Estimated by a model fitted to DFT

A Ta–W defect pair (Ta_{Zr}–W_{Zr}) in monoclinic zirconium(IV) oxide was studied in ML-estimated hybrid DFT (HSE06) (remark: shallow levels aren't counted), where its (0/+1) level relative to the valence band maximum equals 4.51 eV.
Within ML-predicted hybrid DFT (HSE06), a Nb–Li defect pair (Nb_{Hf}–Li_{i}) in monoclinic hafnium(IV) oxide (remark: shallow levels aren't counted) is found to have a (0/+1) level relative to the valence band maximum of 4.15 eV.
A B–Zn defect pair (B_{Si}–Zn_{Si}) in 4H-carborundum (P63mc) was studied in ML-estimated hybrid DFT (HSE06), where its pair binding energy for (B_{Si}–Zn_{Si})⁻² formed from B_{Si}⁻¹ + Zn_{Si}⁻¹ (isolated defects minus complex) equals -0.13 eV.
Within surrogate DFT (r2SCAN), Si migration by the interstitial mechanism in Al2O3 (C2/m) (θ-phase, charge +2) is found to have a migration barrier of 0.88 eV.
Al interstitial migration in ordered ferroelectric hafnium zirconate (1+ charge state) was studied in ML-hybrid DFT (HSE06), where its migration barrier equals 2.03 eV.
Within surrogate hybrid DFT (HSE06), In interstitial migration in β-trisilicon tetranitride (3+ charge state) is found to have a migration barrier of 0.18 eV.
Within ML-estimated hybrid DFT (HSE06), a F–N defect pair (F_{O}–N_{i}) in rutile tin(IV) oxide (P42/mnm) (remark: shallow levels aren't counted) is found to have a (+3/+4) level relative to the valence band maximum of 0.13 eV.
A Fe–Mn defect pair (Fe_{i}–Mn_{i}) in diamond cubic elemental silicon was studied in estimated hybrid DFT (HSE06), where its pair binding energy for (Fe_{i}–Mn_{i})⁰ formed from Fe_{i}⁰ + Mn_{i}⁰ (isolated defects minus complex) equals 0.57 eV.